These calculated values have been blurred a little, so none is exact

| compound | symmetry | system | method | remark | result |
|---|---|---|---|---|---|
| HfO2 | P21/c | +1 state of mobile interstitial Na, monoclinic | approximate r2SCAN | - | energy barrier for diffusion (excluding formation) (within the (-1 0 2) plane) 2.85 eV |
| SnO | P4/nmm | N_O bound to a nearest-neighbour O vacancy carrying total charge +1, tetragonal | approximate HSE06 | - | hopping barrier for long-range diffusion (within the (0 0 1) plane) 1.69 eV |
| bulk hexagonal BN | - | P atom at an interstitial site [-1] | approximate r2SCAN | - | rate-limiting migration barrier (within the (0 0 1) plane) 0.52 eV |
| LaAlO3 | R-3c | +2 state of S interstitial, rhombohedral | approximate HSE06 | - | hopping barrier for long-range diffusion (along [1 2 -1]) 1.42 eV |
| ZrSiO4 | I41/amd | 0 state of Ar_i, zircon-type | approximate r2SCAN | In r2SCAN a form with the displaced host atom further from the guest, or the host further rearranged, lies up to 0.2 eV below the lowest compact form | kinetic barrier to long-range diffusion (along [0 0 1]) 0.49 eV |
| HfZrO4 | Pc | Sb(i) with charge +5, ordered ferroelectric | approximate HSE06 | The r2SCAN search in the smaller supercell gave a path whose top lies 0.3 eV above this path's highest saddle in that same cell; In r2SCAN the search met a form with two or more host atoms on other elements' sites, 2.4 eV under the path's top | migration enthalpy (within the (0 1 0) plane) 3.21 eV |
| MgO | - | Cl atom at an interstitial site [-1], rock-salt | approximate HSE06 | - | migration barrier (in all three dimensions) 0.4 eV |
| Si | Fd-3m | interstitial Cu diffusion, diamond-cubic, charge +1 | approximate HSE06 | - | kinetic barrier to long-range diffusion (in all three dimensions) 0.18 eV |